Crystal & Symmetry & System & Method & Remark & Result \\
\hline
Y$_2$MgRuO$_6$ & R-3 & (01-15) facet, from the bulk band edges & ML-r2SCAN & - & ionisation energy 4.7 eV \\
amorphous 35.2Al$_2$O$_3$-43.8SiO$_2$-21.1Y$_2$O$_3$ (mol%) & - & - & ML-HSE06 & a learned potential made the glass & predicted gap with tail states 5.5 eV \\
ScCo/Si (111) interface, with Sn segregation & - & - & ML-r2SCAN with HSE06 band edges & this method failed a lab check & Schottky barrier to the conduction band 0.2 eV \\
Fr$_2$Sr$_2$C$_2$SO$_{10}$ & R-3m & - & ML-r2SCAN & - & effective hole mass 6 m_e \\
Na$_3$Sn$_2$BrF$_6$ & R-3c & - & ML-r2SCAN & - & bulk modulus B 22 GPa \\
amorphous Ta66Ti34 oxide & - & - & ML-r2SCAN+rVV10 & a learned potential made the glass & mass density 6.6 g/cc \\
GaP/AlAs heterostructure, pseudomorphic on InP(001) & - & - & ML-HSE06+SOC & this method failed a lab check & valence band step from AlAs to GaP 0.4 eV \\
Sr$_2$Y$_2$Se$_5$ & P-1 & neutral Se vacancy, μ_Se at the Se-rich limit & ML-r2SCAN & - & ΔE$_f$ 4.7 eV \\
Ga$_{0.625}$In$_{0.375}$As/Ga$_{0.375}$In$_{0.625}$P heterostructure, pseudomorphic on GaAs(110) & - & - & ML-HSE06+SOC & this method failed a lab check & valence band step from In$_{0.625}$Ga$_{0.375}$P to In$_{0.375}$Ga$_{0.625}$As 0.6 eV \\
cadmium germanium diphosphide & I-42d & Pd substitutional on Cd & ML-r2SCAN with HSE06 band edges & further charges may be stable & (0/1-) thermodynamic transition level above the valence band edge 0.7 eV \\
a-As$_{14}$Ga$_7$Se$_{61}$Te$_{18}$ & - & - & ML-r2SCAN+D3 & a learned potential made the glass & form. energy -0.1 eV atom⁻¹ \\
lead monoxide & P4/nmm & - & ML-r2SCAN+rVV10 & - & average linear thermal expansion coefficient at room temperature 15 ppm/°C \\
Ti3Ni2Fe3Ru2Sb5 & Imm2 & - & ML-PBEsol & - & bulk modulus B 163 GPa \\
SnSb6Te & R3m & - & ML-r2SCAN & - & formation energy 0.0 eV atom⁻¹ \\
RbLuS$_2$ (0001) (R-3m) on an InGaSb$_2$ (100) (P-4m2) [zincblende (110)] substrate & - & - & ML-r2SCAN+rVV10 & this method failed a lab check & work of separation (WoS) 0.2 J m-2 \\
amorphous Te68B32 oxide & - & - & ML-r2SCAN+rVV10 & a learned potential made the glass & energy of formation from the elements -1.4 eV atom⁻¹ \\